To the reader: each result here is what a machine-learned model estimates the named functional would give, not a calculation or measurement. Some random noise has been added.

For the Hf2Au (relaxed from COD 1510176)/Si(110) interface with one P atom in place of a host Si atom (remark: an idealized interface), the ML-r2SCAN interfacial dopant segregation energy is -1.4 eV.
Modelling one B atom in place of a host Si atom at the buried interface of PdAs2-covered Si(001) (remark: an idealized interface) with ML-r2SCAN, one finds that the dopant segregation energy is -0.32 eV.
Using ML-r2SCAN, we find that the interface segregation energy for P substituting for Si where ScNiSi (relaxed from COD 1523283) meets Si(111) (remark: an idealized interface) is -1.70 eV.
For the CoSi2/Si(110) interface with an interstitial Sc atom (remark: an idealized interface), we find the ML-r2SCAN interfacial segregation energy (energy at the preferred interface site, taking the semiconductor interior as zero) to be -2.4 eV.
The interfacial dopant segregation energy that ML-r2SCAN assigns to substitutional B at the PtTe2/Si(110) interface (remark: an idealized interface) is -0.2 eV.
The ML-r2SCAN functional places the segregation energy (best interface site versus semiconductor bulk, negative values favour pile-up) for one Hf atom in an interstitial position at the interface between Au and Ge(001) (remark: an idealized interface) at about -4.1 eV.
We report the ML-r2SCAN segregation energy (minimum dopant energy over interface sites minus its energy within the semiconductor) for a single Ti interstitial at the plane of contact between Cr (bcc) and SiGe(110) (remark: an idealized interface) as -2.0 eV.
System: the RhGa/Si(111) interface with Mg on a host lattice site (remark: an idealized interface); functional: ML-r2SCAN; minimum segregation energy (interface minus semiconductor interior, at the most favourable site): -3.39 eV.
